Neural-network predictions for possibly hypothetical materials

Calculations on amorphous Ta52Zr20Hf17Si11 oxide with ML-DFT-r2SCAN (remark: a learned potential made the glass) yield a static dielectric constant of 16.7. With an ML model of a learned potential, we obtain for amorphous Al0.74Sr0.21Si0.05Ox a density of 3.23 g/cm³. With ML-r²SCAN+rVV10, we obtain for amorphous silicon-tellurium-sulfur (40 at.% Si, 10 at.% Te and 50 at.% S) (remark: a learned potential made the glass) a formation energy of -0.42 eV/atom. Calculations on C3F8NO7Pb2Rb (space group No. 1) with ML-DFT-HSE06 yield an electronic permittivity of 2.39.